{"formula": "Sc2MnTe2Pd3Se", "sg": "P1", "xc": "ML-HSE06", "estimated energy gap [eV]": 0.14}
{"formula": "Ca2SnTe3", "sg": "C2/c", "case": "neutral Te vacancy, Te-rich", "xc": "ML-r²SCAN+rVV10", "formation energy [eV]": 3.30}
{"formula": "Sn2Sr2Li2Te5", "sg": "P-3m1", "xc": "ML-r²SCAN+rVV10", "modulus of rigidity (G) [GPa]": 21.9}
{"formula": "Zn(0001) on LiCl(001) (rock salt structure)", "xc": "ML-r²SCAN+rVV10", "remark": "this method failed a lab check", "work of separation [J m⁻²]": 0.28}
{"formula": "RaBr4", "sg": "C2/m", "xc": "ML-r²SCAN+rVV10", "valence-band hole effective mass [m_0]": 1.71}
{"formula": "Nb3Sb on CdSe(0001)", "xc": "ML-r2SCAN", "interfacial energy σ [J m⁻²]": 0.53}
{"formula": "Al4CdP4Se", "sg": "I-4", "xc": "ML-r2SCAN", "conduction-band effective mass [m_0]": 0.43}
{"formula": "SbVTeO6", "sg": "P-421m", "xc": "ML-DD-r²SCANH with spin-orbit coupling", "estimated energy gap [eV]": 3.35}
{"formula": "V4Ag2O11", "sg": "C2/m", "xc": "ML-r2SCAN", "formation energy per atom [eV/atom]": -2.12}
{"formula": "amorphous 32.6Ga2O3–50SnO2–6.2In2O3–11.1ZnO (mol%)", "xc": "ML-r²SCAN+rVV10", "remark": "a learned potential made the glass", "modulus of elasticity in tension [GPa]": 124}
{"formula": "a-Sb12As15Te62Se11", "xc": "an ML model of a learned potential", "dens. [g cm⁻³]": 5.63}
{"formula": "Ti16La2Ra13O48", "sg": "R3m", "xc": "ML-r2SCAN", "remark": "without LO-TO splitting", "ω_max(Γ) [1/cm]": 805}
{"formula": "W2BaTeS9", "sg": "P21", "case": "H at an interstitial site", "xc": "ML-r²SCAN with HSE06 band edges", "remark": "further charges may be stable", "(0/-1) acceptor level above the valence band [eV]": 1.73}
{"formula": "LaBiO3/LaLuO3 on PbTiO3(001)", "xc": "an ML model of a dielectric-dependent hybrid + SOC", "remark": "this method failed a lab check", "conduction band offset Ec(second layer) − Ec(first layer) [eV]": 2.77}
{"formula": "amorphous Ti52Mg35Se13 oxide", "xc": "ML-HSE06", "remark": "a learned potential made the glass", "estimated Eg (with band tails) [eV]": 4.03}
{"formula": "amorphous 51.5Bi2O3–25.8PbO–22.7TiO2 (mol%)", "xc": "ML-r²SCAN+rVV10", "remark": "a learned potential made the glass", "energy of formation [eV/atom]": -1.63}
{"formula": "Zn2Sr(121) slab", "sg": "Imma", "xc": "ML-r2SCAN", "WF [eV]": 2.86}
{"formula": "Ti3ZrPb4O12", "sg": "I4mm", "xc": "ML-r²SCAN+rVV10", "modulus of rigidity (G) [GPa]": 48.3}
{"formula": "ULu2NO8", "sg": "Cm", "xc": "ML-HSE06", "estimated energy gap [eV]": 3.10}
{"formula": "Lu3O4", "sg": "C2/c", "case": "single Lu ↔ O site swap, charge: 0", "xc": "ML-r2SCAN", "close anti-site pair energy [eV]": 9.05}
{"formula": "amorphous 77.3ZnO–19.6GeO2–3.1Al2O3 (mol%)", "xc": "ML-r2SCAN", "remark": "a learned potential made the glass", "static relative permittivity": 11.4}
{"formula": "AlGaN2(0001)/PtPb4 interface", "xc": "ML-r²SCAN with HSE06 band edges", "remark": "this method failed a lab check", "electron Schottky barrier [eV]": 1.54}
{"formula": "In0.75Ga0.25As/In0.5Al0.5As on GaSb(001)", "xc": "ML-HSE06 + SOC", "remark": "this method failed a lab check", "conduction band offset Ec(second layer) − Ec(first layer) [eV]": 0.62}
{"formula": "Ho2Tm2Ir3", "sg": "R-3m", "xc": "ML-r2SCAN", "modulus of rigidity (G) [GPa]": 48.1}
{"formula": "MnRb2F6", "sg": "P-1", "xc": "ML-r²SCAN+U and HSE06", "ε∞": 2.23}
{"formula": "In0.6875Ga0.3125As–Al0.125Ga0.875As0.125Sb0.875 heterointerface, pseudomorphic on GaSb(001)", "xc": "ML-HSE06 + SOC", "remark": "this method failed a lab check", "valence band offset Ev(first layer) − Ev(second layer) [eV]": -0.37}
{"formula": "LaNiCu4", "sg": "P-6m2", "xc": "ML-r2SCAN", "bulk resistivity at room temperature [μΩ-cm]": 20.2}
{"formula": "Zn7Pt22Nb7(001) slab", "sg": "C2/m", "xc": "ML-r2SCAN", "hydrogen adsorption energy calculated with the r²SCAN functional [eV]": -0.28}
{"formula": "In0.75Al0.25P/MgS0.3125Se0.6875 on GaAs(001)", "xc": "ML-HSE06 + SOC", "remark": "this method failed a lab check", "conduction band offset Ec(second layer) − Ec(first layer) [eV]": 0.23}
{"formula": "hexagonal AlN(10-10) contacted by cubic ScAl3(110)", "xc": "ML-r²SCAN+rVV10 with HSE06 band edges", "remark": "this method failed a lab check", "electron Schottky barrier [eV]": 2.48}
{"formula": "ErTeO5H", "sg": "P21/c", "xc": "ML-r2SCAN", "modulus of rigidity (G) [GPa]": 42.6}
{"formula": "rhombohedral Ga2O3(0001) contacted by CsCl-type ErMg(100)", "xc": "ML-r²SCAN+rVV10 with HSE06 band edges", "remark": "this method failed a lab check; 4f levels left out", "electron Schottky barrier [eV]": 0.12}